Estimated by a model fitted to DFT

Formula  Space group  Case  Method  Result
θ-Al2O3  C2/m  Mg on Al's site next to interstitial Cl  ML-estimated DFT-HSE06  pair binding energy for n-type limit, E$_{F}$ = E$_{c}$ (isolated defects minus complex) 0.06 eV
monoclinic hafnium(IV) oxide  -  substitutional Li impurity at the Hf site complexed with a substitutional As impurity at the O site  surrogate DFT-HSE06  pair binding energy for As$_\text{O}^{+3}$ + Li$_\text{Hf}^{-3}$ → (As$_\text{O}$-Li$_\text{Hf}$)$^{0}$ (isolated defects minus complex) 4.4 eV
3C-carborundum  F$\bar{4}$3m  Si-site vacancy complexed with a substitutional As impurity at the Si site  estimated DFT-HSE06  pair binding energy for As$_\text{Si}^{+1}$ + V$_\text{Si}^{-1}$ → (As$_\text{Si}$-V$_\text{Si}$)$^{0}$ (isolated defects minus complex) 0.65 eV
β-trisilicon tetranitride  P6$_{3}$/m  N-site vacancy complexed with a substitutional Lu impurity at the Si site  ML-predicted DFT-HSE06  pair binding energy for neutral defects (isolated defects minus complex) 4.66 eV
m-zirconium(IV) oxide  -  substitutional Nb impurity at the Zr site complexed with a substitutional Be impurity at the Zr site  ML-predicted DFT-HSE06  pair binding energy for Be$_\text{Zr}^{-2}$ + Nb$_\text{Zr}^{0}$ → (Be$_\text{Zr}$-Nb$_\text{Zr}$)$^{-2}$ (isolated defects minus complex) 0.18 eV
tungstenite (tungsten(IV) sulfide)  P6$_{3}$/mmc  H interstitial defect complexed with a substitutional B impurity at the W site  ML-estimated DFT-HSE06  pair binding energy for neutral defects (isolated defects minus complex) 2.35 eV